Surrogate-model predictions

orthorhombic yttrium trifluoride, migration of the palladium interstitial, net charge 0; ML-estimated DFT-r2SCAN; migration barrier 0.66 eV
4H-silicon carbide (P6₃mc), niobium substitutional on carbon next to a manganese interstitial; estimated DFT-HSE06 (remark: shallow levels aren't counted); (1+/0) CTL above the VBM 2.2 eV
2H-molybdenum(IV) sulfide, tungsten substitutional on molybdenum next to a potassium interstitial; ML-estimated DFT-HSE06; binding energy for W_Mo× + Kᵢ• ⇌ (W_Mo–Kᵢ)• (positive if bound) -0.07 eV
hafnon (hafnium orthosilicate), silicon divacancy; ML-predicted DFT-HSE06 (remark: shallow levels aren't counted); (2-/4-) CTL above the VBM 3.4 eV
beta-gallia (C2/m), carbon substitutional on oxygen next to a cobalt interstitial; ML-predicted DFT-HSE06; binding energy for C_O••• + Coᵢ•• ⇌ (C_O–Coᵢ)••••• (positive if bound) -1.23 eV
bixbyite indium sesquioxide, fluorine substitutional on oxygen next to a copper interstitial; estimated DFT-HSE06 (remark: shallow levels aren't counted); (3+/2+) CTL above the VBM 1.03 eV
silicon (Si), substitutional fluorine next to a beryllium interstitial; estimated DFT-HSE06; binding energy for neutral defects (positive if bound) 2.08 eV
ferroelectric orthorhombic hafnium dioxide, lithium substitutional on hafnium next to a sodium interstitial; ML-estimated DFT-HSE06; binding energy for neutral defects (positive if bound) 5.7 eV
α-quartz germanium oxide, migration of the selenium interstitial, doubly negative; ML-estimated DFT-r2SCAN; migration barrier 0.75 eV
aluminum nitride (AlN), migration of the ruthenium interstitial, net charge +4; estimated DFT-r2SCAN; migration barrier 3.01 eV
β-silicon nitride (P6₃/m), lutetium substitutional on silicon next to a nitrogen monovacancy; ML-predicted DFT-HSE06 (remark: shallow levels aren't counted); (0/1-) CTL above the VBM 3.31 eV
α-quartz silicon dioxide (P3₂21), magnesium substitutional on silicon next to a silicon monovacancy; ML-DFT-HSE06; binding energy for Fermi energy at the valence band edge (positive if bound) 3.46 eV